Estimated by a model fitted to DFT

Q: What does surrogate r2SCAN+rVV10 give for an α-W (111)/tin (101) junction?
A: The work of separation is 3.2 J/m².

Q: What does surrogate r2SCAN+rVV10 give for RuAl(110) on AlPO4(10−12) (berlinite structure) (remark: this method failed a lab check: a work of adhesion's change between two substrates)?
A: The work of separation is 0.9 J/m².

Q: What does surrogate r2SCAN+rVV10 give for Fm-3m TaC(100) on I4/mcm Co2B(101)?
A: The work of separation is 3.7 J/m².

Q: What does surrogate r2SCAN+rVV10 give for a scandium trialuminide (110)/chromium dioxide (110) junction?
A: The work of separation is 3.6 J/m².

Task: estimate the surrogate r2SCAN+rVV10 result for a TmAu (111)/KErTe2 (10-14) junction (remark: this method failed a lab check: work of separation).
Answer: work of separation 1.3 J/m²

Task: estimate the surrogate r2SCAN+rVV10 result for a tungsten mononitride (0001)/nickel monosilicide (111) junction.
Answer: work of separation 5.2 J/m²

Q: What does surrogate r2SCAN+rVV10 give for a zirconium diboride (11-20)/HfSiS (001) junction?
A: The work of separation is 1.4 J/m².

Q: What does surrogate r2SCAN+rVV10 give for an ytterbium (110)/SRO (010) junction?
A: The work of separation is 4.3 J/m².

Q: What does surrogate r2SCAN+rVV10 give for Fm-3m Au(111) on Fm-3m ThGe(100)?
A: The work of separation is 2.3 J/m².

Task: estimate the surrogate r2SCAN+rVV10 result for Cmcm HfSi2(021) on R-3m RbHoS2(10-14) (remark: this method failed a lab check: work of separation).
Answer: work of separation 0.7 J/m²

Q: What does surrogate r2SCAN+rVV10 give for a ditantalum nitride (0001)/neodymium monotelluride (100) junction?
A: The work of separation is 2.4 J/m².

Q: What does surrogate r2SCAN+rVV10 give for a hafnium nitride (100)/cadmium oxide (100) junction (remark: this method failed a lab check: work of separation)?
A: The work of separation is 3.4 J/m².

Q: What does surrogate r2SCAN+rVV10 give for Fm-3m Al(111) on F-43m AlP(111)B (remark: this method failed a lab check: work of separation)?
A: The work of separation is 1 J/m².

Task: estimate the surrogate r2SCAN+rVV10 result for the titanium disilicide (010) (C49 type)–lanthanum (111) interface (remark: this method has passed no lab check, and failed one on pairs that react).
Answer: work of separation 2.7 J/m²

Q: What does surrogate r2SCAN+rVV10 give for a ruthenium (10-10)/BaMg2Bi2 (0001) junction (remark: this method failed a lab check: work of separation)?
A: The work of separation is 2.5 J/m².

Task: estimate the surrogate r2SCAN+rVV10 result for a ZrRu (100)/hafnium nitride (100) junction.
Answer: work of separation 5.5 J/m²